{"compound": "Mg2FeSbO6", "space_group": "R3", "system": "at 300 K", "method": "ML-r2SCAN", "tunnelling contribution as a percentage of thermal conductivity": 2.4}
{"compound": "PdScF6", "space_group": "P-1", "system": "at 300 K", "method": "ML-r2SCAN", "tunnelling contribution as a percentage of thermal conductivity": 8.3}